Machine-learning estimates

According to ML-DFT-HSE06, ZnGd3Si2 [Pnma] has an estimated VBM–CBM gap of 0.0 eV.
At the ML-DFT-r2SCAN level, Sr4GeSe2(100) surface [I41/amd] shows a specific surface energy of 0.5 J/m2.
According to ML-r²SCAN+rVV10, the P63/mmc MnAs(10-10)/P42/mnm ZnF2(100) interface (remark: this method failed a lab check) has an ideal work of separation of 0.6 J/m2.
According to ML-r²SCAN+D3, amorphous Si26Se58S16 (remark: a learned potential made the glass) has a ΔE_form of -0.4 eV per atom.
At the ML-r²SCAN+rVV10 level, PbI2 monolayer/In(001) shows an unrelaxed work of adhesion of 0.2 J/m2.
According to ML-DFT-r2SCAN, amorphous Al58Ta29Si13 oxynitride with 50% N (remark: a learned potential made the glass) has a static dielectric constant of 13.
According to ML-DFT-HSE06, a neutral oxygen-site vacancy (V_{O}) in TiTe2O8 [P213] (at the O-rich extreme) has a defect formation enthalpy ΔHf of 1.5 eV.
At the ML-DFT-r2SCAN level, HgP2 [Pna21] (for T = 300 K) shows an isotopically pure κph of 1.9 W m⁻¹ K⁻¹.
According to ML-DFT-r2SCAN, amorphous Y0.63Si0.26Mg0.11O1.58 (remark: a learned potential made the glass) has a ΔE_form of -3.5 eV per atom.
According to ML-DFT-r2SCAN, a dilute Ge solute in Zn [Fm-3m] has a solution energy relative to the elemental solute of 0.7 eV.
According to ML-DFT-HSE06, Th2P3S [Pmma] has an estimated VBM–CBM gap of 0.0 eV.
According to ML-r²SCAN+rVV10 with HSE06 band edges, ZrSe2 monolayer/RuO2(110) (remark: this method failed a lab check) has an n-type Schottky barrier height of 0.6 eV.